orthorhombic ZrRaS₃ in Cmc2₁ by ML-HSE → predicted E_gap 1.39 eV
MgY3Ti4O12 in P1 by ML-HSE → predicted E_gap 1.69 eV